Estimates from a network trained on simulations (not calculations):

Crystal	Symmetry	System	Theory	Remark	Result
Cu1 Ga2 Hf1	No. 123	-	ML-r²SCAN	-	Re εr at 633 nm wavelength 7.3
As2 Be1	No. 15	C atom occupying an As lattice site, growth conditions giving the lowest defect formation energy	ML-r2SCAN with HSE06 band edges	further charges may be stable	formation energy (charge 0, Fermi level at VBM) 2.61 eV